These calculated values have been blurred a little, so none is exact

Crystal, Space group, System, Theory, Remark, Result
GaP, -, "fluorine interstitial migration, charge state -1", approximate DFT (r2SCAN), -, three-dimensional migration energy 1.23 eV
diamond (C), -, substitutional boron adjacent to substitutional boron (B(C)–B(C)), approximate hybrid DFT (HSE06), -, (-/2-) charge transition level above the VBM 2.29 eV
zircon (O4SiZr), -, phosphorus-on-silicon substitution adjacent to a nitrogen-on-oxygen substitution (P(Si)–N(O)), approximate hybrid DFT (HSE06), -, E_bind (positive = bound) for (N(O)–P(Si)) (q = +2) formed from N(O) (q = +1) + P(Si) (q = +1) -0.19 eV
monoclinic O2Zr, -, tantalum-on-zirconium substitution adjacent to a nitrogen-on-oxygen substitution (Ta(Zr)–N(O)), approximate hybrid DFT (HSE06), -, E_bind (positive = bound) for neutral defects 3.71 eV
CaF2, Fm-3m, interstitial hydrogen atom adjacent to a fluorine interstitial (H(i)–F(i)), approximate hybrid DFT (HSE06), -, E_bind (positive = bound) for (F(i)–H(i)) (q = +1) formed from F(i) (q = 0) + H(i) (q = +1) 0.16 eV
hafnon (HfO4Si), -, yttrium-on-hafnium substitution adjacent to a nitrogen-on-oxygen substitution (Y(Hf)–N(O)), approximate hybrid DFT (HSE06), -, E_bind (positive = bound) for (N(O)–Y(Hf)) (q = -2) formed from N(O) (q = -1) + Y(Hf) (q = -1) -0.32 eV
CdTe, -, indium-on-cadmium substitution adjacent to a chlorine-on-tellurium substitution (In(Cd)–Cl(Te)), approximate hybrid DFT (HSE06), -, (2+/0) charge transition level above the VBM 0.43 eV
molybdenite (MoS2), P63/mmc, selenium-on-sulfur substitution adjacent to a niobium-on-molybdenum substitution (Se(S)–Nb(Mo)), approximate hybrid DFT (HSE06), -, E_bind (positive = bound) for (Nb(Mo)–Se(S)) (q = -1) formed from Nb(Mo) (q = -1) + Se(S) (q = 0) -0.13 eV
orthorhombic F3Y, -, "sulfur interstitial migration, charge state +2", approximate hybrid DFT (HSE06), -, energy barrier for migration along [0 1 0] 0.66 eV
zinc-blende GeSi, F-43m, "interstitial hydrogen atom adjacent to a gallium-on-silicon substitution (H(i)–Ga(Si)), compositionally ordered alloy", approximate hybrid DFT (HSE06), -, (0/2-) charge transition level above the VBM 1.37 eV
GaInO4Zn, P2/m, "interstitial hydrogen atom adjacent to an oxygen vacancy (H(i)–V(O)), compositionally ordered alloy", approximate hybrid DFT (HSE06), -, E_bind (positive = bound) for (V(O)–H(i)) (q = +1) formed from V(O) (q = 0) + H(i) (q = +1) 0.81 eV
hexagonal BN, -, "chlorine interstitial migration, charge state +1", approximate DFT (r2SCAN), "The lowest form's or the saddle's largest moves, in the smaller cell and then in HSE06, add up to over 0.8 Å, so HSE06's value is less sure", energy barrier for migration within the (0 0 1) plane 0.47 eV
Si, -, "tellurium–vacancy pair moving on the silicon sublattice, charge state 0, unpaired electrons: 2", approximate hybrid DFT (HSE06), "If the spin changes on the way, to 0 unpaired electrons, the barrier in r2SCAN could be as low as 1.95 eV; If the spin changes on the way, to 0 unpaired electrons, the barrier in HSE06 could be as low as 1.97 eV", three-dimensional migration energy 2.29 eV
β-Ga2O3, C2/m, sulfur-on-oxygen substitution adjacent to a beryllium-on-gallium substitution (S(O)–Be(Ga)), approximate hybrid DFT (HSE06), -, (+/-) charge transition level above the VBM 1.83 eV
alpha-quartz SiO2, P3221, Mg on Si's site next to interstitial Na, approximate hybrid DFT (HSE06), the host may rearrange around Mg_Si(0), E_bind (positive = bound) for neutral defects 7.18 eV
HfO4Zr, Pc, "scandium-on-hafnium substitution adjacent to a magnesium-on-hafnium substitution (Sc(Hf)–Mg(Hf)), compositionally ordered alloy", approximate hybrid DFT (HSE06), the host may rearrange around Mg_Hf–Sc_Hf(+2); the host may rearrange around Mg_Hf(+1); a lower state of Mg_Hf(+1) may be missing; the host may rearrange around Sc_Hf(+1), E_bind (positive = bound) for Fermi level at the host's own trapped hole's level 1.15 eV
GaN, -, zinc-on-gallium substitution adjacent to a silicon-on-gallium substitution (Zn(Ga)–Si(Ga)), approximate hybrid DFT (HSE06), -, E_bind (positive = bound) for neutral defects 2.85 eV
rutile O2Sn, -, "antimony interstitial migration, charge state +3", approximate hybrid DFT (HSE06), -, energy barrier for migration along [1 -1 0] 1.71 eV
c-In2O3, -, zirconium-on-indium substitution adjacent to a tungsten-on-indium substitution (Zr(In)–W(In)), approximate hybrid DFT (HSE06), -, E_bind (positive = bound) for (W(In)–Zr(In)) (q = +3) formed from W(In) (q = +3) + Zr(In) (q = +1) + e⁻ -0.16 eV
monoclinic HfO2, -, interstitial hydrogen atom adjacent to a niobium-on-hafnium substitution (H(i)–Nb(Hf)), approximate hybrid DFT (HSE06), -, E_bind (positive = bound) for (Nb(Hf)–H(i)) (q = 0) formed from Nb(Hf) (q = +1) + H(i) (q = -1) 0.75 eV
3C-SiC, F-43m, Al on Si's site next to a vacancy of C, approximate hybrid DFT (HSE06), -, E_bind (positive = bound) for Fermi level in the middle of the gap 1.84 eV
rutile O2Ti, -, "gold interstitial migration, charge state +3", approximate hybrid DFT (HSE06), The test that the top is a first-order saddle didn't settle, energy barrier for migration along [0 0 1] 1.07 eV
α-Al2O3, R-3c, magnesium-on-aluminum substitution adjacent to a carbon-on-oxygen substitution (Mg(Al)–C(O)), approximate hybrid DFT (HSE06), -, E_bind (positive = bound) for (C(O)–Mg(Al)) (q = +2) formed from C(O) (q = +3) + Mg(Al) (q = -1) 1.82 eV
AlN, -, nitrogen interstitial adjacent to a sulfur-on-nitrogen substitution (N(i)–S(N)), approximate hybrid DFT (HSE06), the host may rearrange around S_N–N_i(-2), (0/2-) charge transition level above the VBM 4.28 eV